Crystal, Symmetry, Method, R at λ = 633 nm [%]
Ca3ZnIn2, P4/mmm, ML-DFT-r2SCAN, 61
BaPt2P, I4_1/amd, ML-DFT-r2SCAN, 41
Mn3NiN, Pm-3m, ML-DFT-r2SCAN, 48
LaScBa, P-62m, ML-DFT-r2SCAN, 62
CaRh2GeSn, P4/nmm, ML-DFT-r2SCAN, 60
Ca9AlZn7Ag2Ir2, I-4m2, ML-DFT-r2SCAN, 65
Nd6Sb3AsP2, C2/m, ML-r²SCAN+rVV10, 35
SrZnAg4, C2/m, ML-DFT-r2SCAN, 76
Mn3Co2Ni4Pd7Rh2, P-62m, ML-DFT-r2SCAN, 63
Sr5BiSe6, C2/m, ML-r²SCAN+rVV10, 17
Ag5Bi, C2/m, ML-DFT-r2SCAN, 70
BiNbO3, P2_1, ML-r²SCAN+rVV10, 28
Y3Au7Si4, C2/m, ML-DFT-r2SCAN, 54
Ta3AlGa2Ir3, Pmmm, ML-DFT-r2SCAN, 51
LaAu2Ga2, I4/mmm, ML-DFT-r2SCAN, 60
SrLaIn6, P4/mmm, ML-DFT-r2SCAN, 78
NiPt9Cu2, P4/mmm, ML-DFT-r2SCAN, 75
TiTa2Cu, P4/mmm, ML-DFT-r2SCAN, 62
SrBaPt, Pnma, ML-DFT-r2SCAN, 52
Ca5Cu6Zn, Immm, ML-DFT-r2SCAN, 71
ScPd8, I4/mmm, ML-DFT-r2SCAN, 61
LaIn2Sc5, Immm, ML-DFT-r2SCAN, 55
Cu6ZnAl2, C2/m, ML-DFT-r2SCAN, 67
Ca3YAl3P2Rh3, P3m1, ML-DFT-r2SCAN, 47
Li2Zr9Sn2C4N4, Cm, ML-DFT-r2SCAN, 51
Sr2AsIn4Ga3, P-4m2, ML-DFT-r2SCAN, 59
Rh7Sn, Fm-3m, ML-DFT-r2SCAN, 77
SrHfTi5Al3Zn5, P4/mmm, ML-DFT-r2SCAN, 56
Ca2InFe4Ga3, P-4m2, ML-DFT-r2SCAN, 58
Sm3FeO, C2/m, ML-DFT-r2SCAN, 51
Y3Ag5Zn6, Immm, ML-DFT-r2SCAN, 69
Ba2Sr3Mg2Ga3Cu4, P3m1, ML-DFT-r2SCAN, 62